ML estimates for materials that may not exist (not first-principles results).

BaSi(AsO₄)₂ (I4̄m2), Si self-interstitial, in the growth that favours it most by ML-r²SCAN with HSE06 band edges (remark: further charges may be stable) -> defect formation energy at mid-gap 4.85 eV
LiCaP (P4/nmm), Li vacancy, in the growth that favours it most by ML-r²SCAN with HSE06 band edges (remark: further charges may be stable) -> defect formation energy at mid-gap 0.37 eV